This document contains no calculations or measurements, only machine-learned estimates of what each named method would give. Some random noise has been added.

ML-HSE06 predicts the neutral-pair binding energy (positive when the pair is more stable than its separate neutral parts) for the first-neighbour pair formed by interstitial Hf and Ba at a site normally held by Si in SiGe, ordered as zinc blende (the real alloy is random) to be about 2.8 eV.
The ML-HSE06 functional places the capture energy (drop in energy on adding one neutral interstitial to the neutral cluster) for the defect in Ge (Fd-3m) made by adding a single O interstitial to the vacancy-centred C4V cluster at about 2.1 eV.
The predicted defect-defect binding energy for SiGe, ordered as zinc blende (the real alloy is random) with the Mg-on-Si substitution sitting right next to the Ba_Ge substitutional defect (remark: all defects neutral), using ML-HSE06, is 2.2 eV.
The ML-HSE06 prediction for the pairwise binding energy of Ru at an interstitial site as a nearest neighbour of Ta occupying one Ge site in germanium (remark: all defects neutral) is 1.74 eV.
With ML-HSE06, the stepwise interstitial binding energy for the vacancy-dopant cluster BeV in germanium with interstitial S attached (remark: all defects neutral) is 4.43 eV.
The predicted binding energy (neutral pair relative to its separate neutral parts, positive if bound) for a single O interstitial next to a single Br atom replacing Si in silicon, using ML-HSE06, is 1.6 eV.
Method: ML-HSE06; property: defect-pair binding energy; structure: a single Zr atom replacing Si paired with H substituting for Ge at nearest-neighbour distance in SiGe, ordered as zinc blende (the real alloy is random) (remark: all defects neutral); value: about 2.98 eV.
For the trap binding energy (last interstitial only, all species neutral, positive if trapped) of the complex formed when interstitial Pt joins a vacancy whose nearest neighbours include one C in Si, ML-HSE06 yields 5.09 eV.
For interstitial Mo trapped by the S4V cluster in silicon (remark: all defects neutral), ML-HSE06 gives the stepwise interstitial binding energy as 0.53 eV.
In the ML-HSE06 description of Pd at an interstitial site next to a single N interstitial in Si (Fd-3m), the binding energy (neutral pair relative to its separate neutral parts, positive if bound) is 1.5 eV.
Q: What is the ML-HSE06 incremental interstitial binding energy for one Mn atom in an interstitial position bound to the dopant-decorated vacancy In4V in silicon (remark: all defects neutral)? A: 1.2 eV.
The defect binding energy (pair and separate parts all uncharged, positive means bound) that ML-HSE06 assigns to the Ni_Si substitutional defect directly beside the Si vacancy in SiGe is 0.8 eV.
Result for a single S interstitial with an interstitial Ta atom as its nearest neighbour in SiGe (F-43m) (remark: all defects neutral), ML-HSE06 level, defect-defect binding energy: about 0.8 eV.
Going by ML-HSE06, the pair dissociation energy (energy needed to split the neutral pair into isolated neutral defects) for a defect pair in SiGe (F-43m) with one Co atom in place of a host Ge atom next to the Cu interstitial should be about 2.28 eV.
The value we adopt for the ML-HSE06 total vacancy-dopant binding energy of a cluster of three B and one Sb substituted next to a vacancy in Si (remark: all defects neutral) is about 4.04 eV.
At the ML-HSE06 level, the binding energy (separated minus paired, all defects neutral) for a pair of adjacent defects in SiGe, ordered as zinc blende (the real alloy is random) comprising the C_Ge substitutional defect and substitutional Co on the Ge site is about 0.24 eV.
